Estimates, from a fitted model

Columns: ML-estimated bandgap [electron-volts]; ML-estimated shear modulus [GPa]; ML-estimated hardness [HV]; ML-estimated volume per atom [Å³]
monoclinic Al6S7 (space group #11), 2.37 32.1 311 18.86
Al0.2Fe0.8N, 0.62 68 797 10.18
AgS7SnY3, 2.30 30.2 409 21.6
RbAu0.95Pt0.05, 1.69 8.2 62 34.0
Nd3Si2Se8Br0.96Cl0.04, 2.13 22.7 303 25.6
CsZr0.2W1.8O6, 3.40 37.1 495 15.89
Cs3Y0.2Ho1.8Br9, 5.20 8.1 59 36.4
Cu0.665Ga0.4445Al0.1905Ge0.36S2, 2.35 31.2 458 19.56
Bi2Fe4O8.8S0.2, 2.10 38.9 477 13.28
Zn1.9Ru0.1Te3O8 (space group C2/c), 3.17 20.3 326 14.74
AlZn2AgSe4, 2.37 23.5 220 23.3
InCd4As4.4Br1.6, 1.20 16.9 203 27.8
CaCe2S3.6O0.4, 2.23 35.1 350 23.2
Rb0.04Cs0.96Lu7Se11, 1.73 23.7 294 28.4
In0.6Ga0.4As0.1P0.9, 1.72 39.3 590 23.5
Pb2Sc1.38Nb0.62O6, 3.36 52 494 13.75
NaMgP0.57V0.43O4, 3.68 44.5 580 11.74
Zn3Ga2Si6O18, 6.84 57 983 12.26
La2Ge0.6Si0.4Se5, 1.85 25.7 354 26.1
Cs6Co2P6Pt3S20, 1.77 10.3 184 26.8
K2NaYBr6, 5.16 8.1 51 33.6
As2BaClO7Pr, 4.74 32.2 338 16.00
Ge0.6Sn0.4O2, 4.05 108 1370 10.64
NbAg3Se4, 2.05 11.4 143 27.5